Estimated by a model fitted to DFT

bcc Cs(110) on trigonal HfTe2(0001) was studied in surrogate r²SCAN+rVV10, where its W_sep equals 0.76 J/m2.
Within surrogate r²SCAN+rVV10, Pnnm CuSe2(101) on Fm-3m Al(100) is found to have a W_sep of 1.97 J/m2.